Neural-network predictions for possibly hypothetical materials

With ML-r²SCAN, we obtain for Pd4Ta3 (P4/mmm) a reflectance (dip in reflectance) of 48.4 %. Calculations on B3La3Ni19Pd7 (P-62m) with ML-r²SCAN yield a reflectance (dip in reflectance) of 53.6 %. Calculations on GeV2Zn (Amm2) with ML-r²SCAN yield a reflectance (dip in reflectance) of 46.5 %. Calculations on Ba4NTe (Cmcm) with ML-r²SCAN yield a reflectance (dip in reflectance) of 15.4 %. Calculations on Co2Fe3Ir2Mo4Ni (P4/mmm) with ML-r²SCAN yield a reflectance (dip in reflectance) of 60.7 %. With ML-r²SCAN, we obtain for AgNi3 (Fm-3m) a reflectance (dip in reflectance) of 53.8 %. Calculations on In5Cu5Ni6Rh4 (P-6m2) with ML-r²SCAN yield a reflectance (dip in reflectance) of 46.4 %. Calculations on Cr2Ga (P63/mmc) with ML-r²SCAN yield a reflectance (dip in reflectance) of 46.0 %.